Estimates for ideal, clean interfaces

[ML-r²SCAN+rVV10] P63/mmc Ta2GaC(0001) on C2/c V2Se9(110) (remark: this method failed a lab check: work of separation): work of separation W_sep = 3.2 J/m^2
[ML-r²SCAN+rVV10] cubic YH2(110) on a monoclinic ZnSiO3(100) substrate (remark: this method failed a lab check: work of separation): work of separation W_sep = 2.61 J/m^2
[ML-r²SCAN+rVV10] Sr(001)/Zr-terminated Zr2SnC(0001) (211 MAX type) interface (remark: this method has passed no lab check, and failed one on pairs that react): work of separation W_sep = 1.56 J/m^2
[ML-r²SCAN+rVV10] CsCl-type NdZn(110) on a tetragonal NbPd3(112) substrate: work of separation W_sep = 3 J/m^2
[ML-r²SCAN+rVV10] tetragonal CrO2(110) on a tetragonal Ag2BaGeS4(100) substrate (remark: this method failed a lab check: work of separation): work of separation W_sep = 0.6 J/m^2
[ML-r²SCAN+rVV10] bcc V(110) on an orthorhombic Ni2Ge(001) substrate: work of separation W_sep = 4.92 J/m^2
[ML-r²SCAN+rVV10] CrB-type NiB(010) on a rhombohedral La4Ti3O12(01-12) substrate (remark: this method failed a lab check: work of separation): work of separation W_sep = 0.89 J/m^2
[ML-r²SCAN+rVV10] Fm-3m Ag(110) on Pm-3m ScPt3(110): work of separation W_sep = 3.72 J/m^2